# Neural-network predictions for possibly hypothetical materials (not first-principles results)

KAgPuCl6 (P-31c, #163)
functional: ML-r2SCAN+rVV10 shifted to the HSE06 gap
birefringence in the long-wavelength limit: 0.13

Ca2MnAlS5 (Cmc21, #36)
functional: ML-r2SCAN shifted to the HSE06 gap
birefringence in the long-wavelength limit: 0.3

K2Hg(SO4)2 (R-3m)
functional: ML-r2SCAN shifted to the HSE06 gap
birefringence in the long-wavelength limit: 0.03

CeMg2F8 (C2/m)
functional: ML-r2SCAN+rVV10 shifted to the HSE06 gap
birefringence in the long-wavelength limit: 0.08